Surrogate-model predictions for real and hypothetical materials (not calculations)

We ran ML-r2SCAN + SOC on C₁₈H₁₈Br₂Ti₂O₂ (#2) and found that its CB spin-splitting coefficient α is 0.0000 eV Å. We ran ML-r2SCAN + SOC on H₂₅C₂₇Br₂NO₃ (#2) and found that its CB spin-splitting coefficient α is 0.0000 eV Å. We ran ML-r2SCAN + SOC on MnBaTe₂ (#123) and found that its CB spin-splitting coefficient α is 0.0000 eV Å. When ZrMgSe₃ (#161) is calculated with ML-r2SCAN + SOC, the CB spin-splitting coefficient α is 0.1607 eV Å. When ordered Sr₀.₅Ba₀.₅Po (#166) is calculated with ML-r2SCAN + SOC, the CB spin-splitting coefficient α is 0.0000 eV Å. We ran ML-r2SCAN + SOC on BaNb2O3(PO4)2 (Ibam) and found that its CB spin-splitting coefficient α is 0.0000 eV Å. When SnBa₂SbAs (#11) is calculated with ML-r2SCAN + SOC, the CB spin-splitting coefficient α is 0.0000 eV Å. When RhPd₂Y₄NaO₁₁ (#29) is calculated with ML-r2SCAN + SOC, the CB spin-splitting coefficient α is 0.0792 eV Å. We ran ML-r2SCAN + SOC on Pb₃Pu₃CeLiRbBr₂₄ (#1) and found that its CB spin-splitting coefficient α is 0.1244 eV Å. When C₁₀H₂₂Cl₂N₂O₄ (#2) is calculated with ML-r2SCAN + SOC, the CB spin-splitting coefficient α is 0.0000 eV Å. When AgTePO₆ (#163) is calculated with ML-r2SCAN + SOC, the CB spin-splitting coefficient α is 0.0000 eV Å. We ran ML-r2SCAN + SOC on GaNa₂F₅ (#63) and found that its CB spin-splitting coefficient α is 0.0000 eV Å. We ran ML-r2SCAN + SOC on NbInF₆ (#149) and found that its CB spin-splitting coefficient α is 0.0964 eV Å. We ran ML-r2SCAN + SOC on Si₄O₆S (#14) and found that its CB spin-splitting coefficient α is 0.0000 eV Å. We ran ML-r2SCAN + SOC on Co₂CeBa₂Se₅ (#12) and found that its CB spin-splitting coefficient α is 0.0000 eV Å. When H₅C₅I₆F₉ (#14) is calculated with ML-r2SCAN + SOC, the CB spin-splitting coefficient α is 0.0000 eV Å. When CdH₄As₂O₄ (#15) is calculated with ML-r2SCAN + SOC, the CB spin-splitting coefficient α is 0.0000 eV Å. When MgLuRbF₆ (#11) is calculated with ML-r2SCAN + SOC, the CB spin-splitting coefficient α is 0.0000 eV Å. When VSbO₅ (#87) is calculated with ML-r2SCAN + SOC, the CB spin-splitting coefficient α is 0.0000 eV Å. We ran ML-r2SCAN + SOC on SmNa₂F₅ (#63) and found that its CB spin-splitting coefficient α is 0.0000 eV Å. When AmRb₃SbBr₆Cl₅ (#8) is calculated with ML-r2SCAN + SOC, the CB spin-splitting coefficient α is 0.0912 eV Å. We ran ML-r2SCAN + SOC on GaSeF (#58) and found that its CB spin-splitting coefficient α is 0.0000 eV Å. We ran ML-r2SCAN + SOC on Ti₂In₂Pt₂O₉ (#33) and found that its CB spin-splitting coefficient α is 0.0788 eV Å. We ran ML-r2SCAN + SOC on NbAlCa₂S₆ (#166) and found that its CB spin-splitting coefficient α is 0.0000 eV Å. When Sn₃Zn₂TbRbBr₃Cl₁₁ (#148) is calculated with ML-r2SCAN + SOC, the CB spin-splitting coefficient α is 0.0000 eV Å. We ran ML-r2SCAN + SOC on LiGaTe₂O₈ (#12) and found that its CB spin-splitting coefficient α is 0.0000 eV Å. When ScAg₃Br₆ (#42) is calculated with ML-r2SCAN + SOC, the CB spin-splitting coefficient α is 0.0705 eV Å. When Mg₃LaRb₇Se₆O₄ (#125) is calculated with ML-r2SCAN + SOC, the CB spin-splitting coefficient α is 0.0000 eV Å. When CdBa₂F₆ (#71) is calculated with ML-r2SCAN + SOC, the CB spin-splitting coefficient α is 0.0000 eV Å. We ran ML-r2SCAN + SOC on Sr6SnO8 (Fm-3m) and found that its CB spin-splitting coefficient α is 0.0000 eV Å. We ran ML-r2SCAN + SOC on (C₁₂H₁₄N₂)Br₂ (#2) and found that its CB spin-splitting coefficient α is 0.0000 eV Å. When Na2HgSe2 (C2/m) is calculated with ML-r2SCAN + SOC, the CB spin-splitting coefficient α is 0.0000 eV Å.